Q: What does ML-r2SCAN give for YHo2ReB12Pd2 in Ibam?
A: The B/G is 1.45.